ML-DFT (r2SCAN) predicts that a solid solution of gallium in copper at a temperature of 900 K has an intergranular segregation free energy of -0.22 eV.
ML-DFT (r2SCAN) gives Mn in Mo at 650 K an intergranular segregation free energy of -0.39 eV.
ML-DFT (r2SCAN) gives a solid solution of tungsten in tantalum at a temperature of 450 K an intergranular segregation free energy of -0.16 eV.
ML-DFT (r2SCAN) predicts that a solid solution of potassium in nickel at a temperature of 800 K has an intergranular segregation free energy of -1.98 eV.
ML-DFT (r2SCAN) gives a solid solution of vanadium in aluminum at a temperature of 600 K an intergranular segregation free energy of -0.22 eV.
ML-DFT (r2SCAN) predicts that Zr dissolved in Co (hcp) at 650 K has an intergranular segregation free energy of -0.89 eV.
ML-DFT (r2SCAN) gives Be in Al at 850 K an intergranular segregation free energy of -0.37 eV.
ML-DFT (r2SCAN) predicts that a solid solution of iodine in silver at a temperature of 800 K has an intergranular segregation free energy of -0.60 eV.
ML-DFT (r2SCAN) gives a solid solution of iodine in rhodium at a temperature of 850 K an intergranular segregation free energy of -1.28 eV.
ML-DFT (r2SCAN) predicts that H in Rh at 450 K has an intergranular segregation free energy of -0.40 eV.
ML-DFT (r2SCAN) predicts that a solid solution of selenium in cobalt at a temperature of 550 K has an intergranular segregation free energy of -0.79 eV.
ML-DFT (r2SCAN) predicts that Tc in Cu at 700 K has an intergranular segregation free energy of -0.30 eV.
ML-DFT (r2SCAN) gives a solid solution of manganese in nickel at a temperature of 400 K an intergranular segregation free energy of -0.23 eV.
ML-DFT (r2SCAN) predicts that V dissolved in Co (hcp) at 450 K has an intergranular segregation free energy of -0.17 eV.
ML-DFT (r2SCAN) gives a solid solution of gold in aluminum at a temperature of 800 K an intergranular segregation free energy of -0.43 eV.
ML-DFT (r2SCAN) gives a solid solution of bromine in copper at a temperature of 850 K an intergranular segregation free energy of -1.10 eV.
ML-DFT (r2SCAN) predicts that a solid solution of niobium in ruthenium at a temperature of 800 K has an intergranular segregation free energy of -0.32 eV.
ML-DFT (r2SCAN) gives a solid solution of phosphorus in platinum at a temperature of 850 K an intergranular segregation free energy of -1.38 eV.
ML-DFT (r2SCAN) gives a solid solution of silicon in nickel at a temperature of 500 K an intergranular segregation free energy of -0.41 eV.
ML-DFT (r2SCAN) predicts that a solid solution of bismuth in palladium at a temperature of 750 K has an intergranular segregation free energy of -0.39 eV.
ML-DFT (r2SCAN) gives a solid solution of palladium in molybdenum at a temperature of 650 K an intergranular segregation free energy of -1.16 eV.
ML-DFT (r2SCAN) predicts that a solid solution of selenium in aluminum at a temperature of 750 K has an intergranular segregation free energy of -0.88 eV.
ML-DFT (r2SCAN) gives a solid solution of arsenic in nickel at a temperature of 850 K an intergranular segregation free energy of -0.62 eV.
ML-DFT (r2SCAN) predicts that Br in Mo at 400 K has an intergranular segregation free energy of -1.82 eV.
ML-DFT (r2SCAN) predicts that a solid solution of nickel in gold at a temperature of 450 K has an intergranular segregation free energy of -0.15 eV.
ML-DFT (r2SCAN) gives a solid solution of gallium in copper at a temperature of 800 K an intergranular segregation free energy of -0.22 eV.
ML-DFT (r2SCAN) gives Y in hcp Co at 400 K an intergranular segregation free energy of -1.38 eV.
ML-DFT (r2SCAN) gives a solid solution of tungsten in platinum at a temperature of 550 K an intergranular segregation free energy of -0.04 eV.
ML-DFT (r2SCAN) predicts that a solid solution of iodine in tantalum at a temperature of 500 K has an intergranular segregation free energy of -1.26 eV.
ML-DFT (r2SCAN) gives a solid solution of scandium in aluminum at a temperature of 800 K an intergranular segregation free energy of -0.36 eV.
ML-DFT (r2SCAN) predicts that a solid solution of platinum in tungsten at a temperature of 650 K has an intergranular segregation free energy of -1.74 eV.
ML-DFT (r2SCAN) predicts that a solid solution of phosphorus in copper at a temperature of 750 K has an intergranular segregation free energy of -0.84 eV.